# Values estimated by a neural network

Crystal  Symmetry  Theory  Lowest Drude plasma frequency [eV]
MgV₂Ga₆Co₃  I4̄m2  ML-r2SCAN meta-GGA  1.1
TaNbOs2O8  P-1  ML-r2SCAN meta-GGA  0.7
BaMo₃Se₃  P6₃/m  ML-r2SCAN meta-GGA  0.9
La₅AgZn₂  I4/mcm  ML-r2SCAN meta-GGA  1.9
CuMnHfS₄  P2₁/m  ML-r2SCAN meta-GGA  0.8
La3AgAs  P2/m  ML-r2SCAN+rVV10  1.6
IrSr6  P4/mmm  ML-r2SCAN meta-GGA  2.3
Ta6V36In3Ga10Pt  C222  ML-r2SCAN meta-GGA  1.6
Sr3Ni2Si4  C2/m  ML-r2SCAN meta-GGA  1.2
Mg₂Pt₄AuSn  P4/mmm  ML-r2SCAN meta-GGA  5.1
Ba₆ZnGe  I4/mmm  ML-r2SCAN meta-GGA  1.0
NiPt₅In₄  C2/m  ML-r2SCAN meta-GGA  3.7
CrRhTe₄  P2/m  ML-r2SCAN+rVV10  2.6
YbZrSi2Ge2Ru  P4mm  ML-r2SCAN meta-GGA  2.7
YbNi₄B  P6/mmm  ML-r2SCAN meta-GGA  2.2
Pd5AgGe  P4/mmm  ML-r2SCAN meta-GGA  5.2
TiV₂Ru  Immm  ML-r2SCAN meta-GGA  4.3
Hf₄Ge₂CN  P3̄m1  ML-r2SCAN meta-GGA  3.9
Ca6PdSb2  P-62m  ML-r2SCAN+rVV10  0.9
Ta₆VMo  I4/mmm  ML-r2SCAN meta-GGA  3.9
Cu2Au4InZn  R-3m  ML-r2SCAN meta-GGA  7.8
Y₃Zn₉Ga₉Ge  Cmme  ML-r2SCAN meta-GGA  3.0
Y6Sn2GeTeSe2  P31m  ML-r2SCAN+rVV10  1.9
Pd5InTe  P4/mmm  ML-r2SCAN meta-GGA  3.6